Machine-learning estimates, not calculations

## 4H-SiC (P6_3mc), substitutional Ge on the Si site complexed with an interstitial vanadium atom
ML-HSE06 hybrid DFT results
binding energy (positive if they attract) (Ge_Si(0) + vanadium_i(0) → Ge_Si–vanadium_i(0)): 0.02 eV

## HfO2 (P21/c), As migration by the interstitial mechanism, monoclinic, charge +5
ML-estimated r2SCAN results
migration barrier: 2.87 eV